These calculated values have been blurred a little, so none is exact.

The approximate DFT-r2SCAN E_seg (from bulk Si) for Cl as an interstitial at the interface of Si0.5Ge0.5 on Si(111) (0.65×10¹⁴ per cm²) (remark: the alloy is an ordered stand-in) is about -0.4 eV.
The approximate DFT-HSE06 data give the impurity segregation energy (interface minus bulk GaAs) for B incorporated on Al or Ga sites at the Al0.25Ga0.75As/GaAs(001) heterojunction interface (1.56·10¹⁴ at./cm²) as about 0.00 eV.
[approximate DFT-r2SCAN] The E_seg (from bulk Ge) for Be_Ge at the GaAs/Ge(110) heterointerface (1.46·10¹⁴ at./cm²) is about -0.09 eV.
Evaluating the E_seg (from bulk Si) for Zn_Ge or Zn_Si at the Si0.75Ge0.25/Si(110) interface (0.6·10¹⁴ at./cm²) (remark: the alloy is an ordered stand-in) with approximate DFT-r2SCAN gives about -0.19 eV.
This section concerns Ge incorporated on Ga or In sites at the In0.5Ga0.5As/InP(001) heterojunction interface (0.72·10¹⁴ at./cm²), whose impurity segregation energy (interface minus bulk InP) in approximate DFT-r2SCAN is -0.14 eV.
The entry for AlN on GaN(0001) with Cu incorporated interstitially at the interface (2.85·10¹⁴ at./cm²) records the approximate DFT-HSE06 impurity segregation energy (interface minus bulk AlN) as -0.55 eV.
As for Al_Ge or Al_Si at the Si0.5Ge0.5/Si(111) interface (1.95·10¹⁴ at./cm²) (remark: the alloy is an ordered stand-in), the E_seg (from bulk Si) with approximate DFT-r2SCAN comes out at about -0.4 eV.
We report the approximate DFT-HSE06 impurity segregation energy (interface minus bulk In0.5Al0.5As) for Sb incorporated on As or P sites at the In0.5Al0.5As/InP(001) heterojunction interface (1.43·10¹⁴ at./cm²) as about -0.1 eV.
The approximate DFT-HSE06 value of the impurity segregation energy (interface minus bulk GaN) for Fe incorporated on Al or Ga sites at the Al0.25Ga0.75N/GaN(0001) heterojunction interface (2.85·10¹⁴ at./cm²) is -0.06 eV.
Note on Zn incorporated on Ga or In sites at the In0.25Ga0.75As/GaAs(001) heterojunction interface (1.56·10¹⁴ at./cm²): impurity segregation energy (interface minus bulk GaAs) with approximate DFT-r2SCAN is -0.10 eV.
